Within ML-r2SCAN+U and HSE06, SrFe₂(As₂O₇)₂ (space group #2) is found to have a reflectivity below the band gap of 0.084.
Within ML-HSE06, Cu₂MgIn₂S₅ (space group #122) is found to have a reflectivity below the band gap of 0.175.
cubic Gd₂Ge₂O₇ was studied in ML-r2SCAN and HSE06, where its reflectivity below the band gap equals 0.112.
Y2CS (space group R-3m) was studied in ML-HSE06, where its reflectivity below the band gap equals 0.296.
BiAlTe3 (space group Pcca) was studied in ML-HSE06, where its reflectivity below the band gap equals 0.279.
Within ML-HSE06, SrB2C2 (space group I4/mcm) is found to have a reflectivity below the band gap of 0.272.
Within ML-HSE06, Fr₂U₃O₈(TeO₃)₂ (space group #2) is found to have a reflectivity below the band gap of 0.086.
Within ML-HSE06, Bi₄PoTe₄Se (space group #6) is found to have a reflectivity below the band gap of 0.433.
FrScAl₄Te₂S₆ (space group #157) was studied in ML-r2SCAN and r2SCAN+rVV10, where its reflectivity below the band gap equals 0.153.
Within ML-HSE06, Ba₃Ca₃Sb₂N₂ (space group #115) is found to have a reflectivity below the band gap of 0.225.
Within ML-HSE06, AgCNH₂S₂ (space group #122) is found to have a reflectivity below the band gap of 0.132.
Within ML-r2SCAN+U and HSE06, KMg(HCO₂)₃ (space group #182) is found to have a reflectivity below the band gap of 0.0390.
LiY2PO6 (space group P21/c) was studied in ML-r²SCAN, where its reflectivity below the band gap equals 0.093.
Tl₆CoCl₈ (space group #225) was studied in ML-HSE06, where its reflectivity below the band gap equals 0.100.
YCl3 (space group P-3c1) was studied in ML-r²SCAN, where its reflectivity below the band gap equals 0.0663.
Within ML-r2SCAN+U and HSE06, CuSmAlO₄ (space group #4) is found to have a reflectivity below the band gap of 0.117.